Estimates for ideal, clean interfaces

formula, functional, remark, W_sep [J m-2]
TbHg(110) with a TiAl(001) overlayer, estimated r2SCAN+rVV10, -, 3.07
Fdd2 Ba3P4(110) on F-43m CdS(110), estimated r2SCAN+rVV10, -, 0.68
VN(100) with a TbMg(100) overlayer, estimated r2SCAN+rVV10, -, 2.69
PdAs₂(110) with a ScSi(001) overlayer, estimated r2SCAN+rVV10, -, 1.94
I4/mcm TiSb2(101) on P6/mmm ThNi2(10-10), estimated r2SCAN+rVV10, -, 3.17
Co₂AlSi₂(01-11) with a CoAl(111) overlayer, estimated r2SCAN+rVV10, -, 4.1
Pm-3m TbMg(100) on F-43m NiMnSb(100), estimated r2SCAN+rVV10, -, 3.19
SrAgP(0001) with a Sr(10-11) overlayer, estimated r2SCAN+rVV10, this method failed a lab check: work of separation, 1.69
TlF(100) with a CoSi₂(111) overlayer, estimated r2SCAN+rVV10, this method failed a lab check: work of separation, 0.55
Ca(110) with an Al(100) overlayer, estimated r2SCAN+rVV10, -, 1.45
Cs₂PbCl₆(100) with a CuMnAs(001) overlayer, estimated r2SCAN+rVV10, this method failed a lab check: work of separation, 0.44
Rb₂TeCl₆(110) with an AlB2-type YSi₂(10-10) overlayer, estimated r2SCAN+rVV10, this method failed a lab check: work of separation, 0.24
Na(110) on SrMoO4(001) (scheelite structure), estimated r2SCAN+rVV10, this method failed a lab check: a work of adhesion's change between two substrates, 0.51
Sr(001)/Zr-terminated CaZrO₃(010) (orthorhombic perovskite type) stack, estimated r2SCAN+rVV10, this method failed a lab check: a work of adhesion's change between two substrates, 1.23
Pmmn CrSBr(001) on P42/mnm SnO2(110), estimated r2SCAN+rVV10, -, 0.26
SrH₂(001) with a BaZnF₄(010) overlayer, estimated r2SCAN+rVV10, -, 0.56
Pm-3m KMnF3(100) on P4/nmm LaSF(001), estimated r2SCAN+rVV10, -, 0.92
RuAl(110) on TiO2-ended SrTiO3(001) (cubic perovskite structure), estimated r2SCAN+rVV10, this method failed a lab check: a work of adhesion's change between two substrates, 1.69
GaAs(100) with a Nb₃Ge(100) overlayer, estimated r2SCAN+rVV10, this method failed a lab check: work of separation, 2.74
CsCl(110) with a FeAs₂(010) overlayer, estimated r2SCAN+rVV10, -, 0.23
Ti₃Al(10-10) with a TaS₂(0001) overlayer, estimated r2SCAN+rVV10, -, 2.97
TaN(10-10) [P-62m] with a LuRh₂(111) overlayer, estimated r2SCAN+rVV10, -, 4.23
Zn₂SnO₄(001) [spinel (100)] with a NbO(100) overlayer, estimated r2SCAN+rVV10, this method failed a lab check: work of separation, 3.52
Ga(100) with a NbPd₃(101) overlayer, estimated r2SCAN+rVV10, -, 3.5
Fd-3m LaRu2(111) on P213 PdGa(110), estimated r2SCAN+rVV10, -, 3
Cu₃Au(110) with a TaAs(001) overlayer, estimated r2SCAN+rVV10, -, 3.74
CdCN₂(01-12) with a BaTiF₆(11-20) overlayer, estimated r2SCAN+rVV10, -, 0.44
RbErS₂(10-11) with a RbSmSe₂(10-14) overlayer, estimated r2SCAN+rVV10, -, 0.45
BiPO₄(10-10) with a RuSi(100) overlayer, estimated r2SCAN+rVV10, -, 1.2
Cu₃Au(100) with an YSi(001) overlayer, estimated r2SCAN+rVV10, -, 2.68
Pnma ThSe2(101) on R-3m Th3N4(0001), estimated r2SCAN+rVV10, -, 0.76
RuAl(110) with an YB₄(100) overlayer, estimated r2SCAN+rVV10, -, 3.04